Machine-learning estimates, not calculations

LiTa3O8(110) on RbBr(100) was studied in surrogate r2SCAN+rVV10, where its work of separation (WoS) equals 0.3 J m-2.

Hf(0001) on NaCl(110) (rock salt structure) was studied in surrogate r2SCAN+rVV10 (remark: this method failed a lab check: a work of adhesion's change between two substrates), where its interfacial cleavage energy equals 0.8 J m-2.